Learned estimates of DFT results (not calculations):

[ML-r²SCAN] hexagonal Sc₃IrGa₃Si₂ (space group #189): reflectivity (633 nm) = 49.5 %
[ML-r²SCAN] monoclinic MgNi₆Si₅ (space group #12): reflectivity (633 nm) = 52.9 %
[ML-r²SCAN] MgMn4S8 (space group I4/m): reflectivity (633 nm) = 31.6 %
[ML-r²SCAN] CuGa5O8 (space group F-43m): reflectivity (633 nm) = 9.5 %
[ML-r²SCAN] rhombohedral Tb₃₂Cu₂₁Ag₈Ir₃ (space group #166): reflectivity (633 nm) = 55.7 %
[ML-r²SCAN] monoclinic SrAgIn₁₁ (space group #12): reflectivity (633 nm) = 82.3 %
[ML-r²SCAN] tetragonal ScNi₄Ge₂ (space group #140): reflectivity (633 nm) = 52.5 %
[ML-r²SCAN] monoclinic Sr₂CuAl (space group #11): reflectivity (633 nm) = 59.9 %
[ML-r²SCAN] Ba2Pd3Sn4Al (space group P-4m2): reflectivity (633 nm) = 54.3 %
[ML-r²SCAN] TiMnPt2Ga2 (space group P-3m1): reflectivity (633 nm) = 52.2 %
[ML-r²SCAN] Pd6Al2B (space group P-62m): reflectivity (633 nm) = 53.9 %
[ML-r2SCAN+rVV10] monoclinic Sr₂La₃PbSe₉ (space group #12): reflectivity (633 nm) = 23.4 %